Machine-learning estimates, not calculations

ML-predicted HSE06 predicts that a Na_Zr substitution next to an iron interstitial in Hf0.5Zr0.5O2 in hafnia's polar orthorhombic form, with Hf and Zr in alternate (001) planes (remark: shallow levels aren't counted) has a ε(-1/-2) above the valence band maximum of 3.23 eV.
ML-estimated r2SCAN predicts that W in interstitial configuration with charge +2 in zinc-blende GaSb has a long-range migration barrier of 1.24 eV.
estimated HSE06 predicts that an aluminum vacancy beside manganese replacing an aluminum atom in wurtzite AlN has a charge-conserving binding energy for Mn_Al(+1) + v_Al(0) → Mn_Al–v_Al(+1) of 0.84 eV.
surrogate HSE06 gives F on S's site next to Si on Mo's site in 2H-MoS2 a fixed-charge binding energy (q = -2) of 0.79 eV.
ML-predicted HSE06 gives a complex of Mg in place of one In atom and P substituting for In in bixbyite In2O3 a binding energy (positive if they attract) (Mg_In(-1) + P_In(+2) → Mg_In–P_In(+1)) of 1 eV.
ML-predicted HSE06 gives the Li-on-Ga substitution adjacent to Mo substituting for Ga in β-Ga2O3 [C2/m] (remark: shallow levels aren't counted) a +1/0 ionization level above the VBM of 1.95 eV.
surrogate HSE06 predicts that mobile interstitial Br in the +3 charge state in HfO2 (polar orthorhombic) has a migration energy of 1.72 eV.
surrogate r2SCAN gives O on the Te site paired with a Te vacancy with charge 0 in CdTe (zinc-blende) a migration barrier of 1.78 eV.
ML-HSE06 gives Br on the O site paired with an Y_Ge substitution in quartz-type GeO2 (remark: shallow levels aren't counted) a thermodynamic +2/+1 level above the valence band of 0.94 eV.
ML-predicted HSE06 predicts that Cl on C's site next to Pd on C's site in 4H-SiC has a binding energy at E_F = the valence band's top of -1.27 eV.
ML-predicted HSE06 gives the Sc_Si-O_i complex in alpha-quartz SiO2 [P3221] (remark: shallow levels aren't counted) a -1/-2 level relative to the VBM of 5.08 eV.
estimated r2SCAN predicts that the +2 state of the interstitial Ag atom in InGaAs2 [P-4m2] (ordered zinc-blende) has a migration energy of 0.5 eV.
surrogate r2SCAN gives Te on O moving with a neighbouring V_O, q = -2 in ZrSiO4 (zircon-type) a migration energy of 4.51 eV.
ML-HSE06 gives S migration by the interstitial mechanism in Y3Al5O12 [Ia-3d] (garnet, charge -2) a kinetic barrier to long-range diffusion of 1.19 eV.
ML-HSE06 predicts that the nearest-neighbour pair of F substituting for As and an interstitial C atom in zinc-blende GaAs [F-43m] has a binding energy (positive if they attract) (F_As(0) + C_i(-1) → F_As–C_i(-1)) of 1.9 eV.
ML-r2SCAN gives O on the N site paired with a N vacancy, q = 0 in Si3N4 (β-phase) a long-range migration barrier of 5 eV.